Estimates, from a fitted model

For each compound: ML-estimated electrical resistivity [μΩ-cm]; ML-estimated compression modulus [GPa]; ML-estimated formation energy [eV per atom]
Li₂Pb is 36.0 27.9 -0.36
Ti₂Pb is 108 105 -0.22
NdCd₂Pt₃.₆Pd₅.₄ is 21.9 159 -0.45
NaMn₃B₅ is 114 129 -0.30
CaSb3 is 88 37.8 -0.51
LaSiNi₃ is 74 114 -0.59
HAl12 is 7.9 69 -0.01
HfZrMoNbB₄ is 28.1 229 -0.84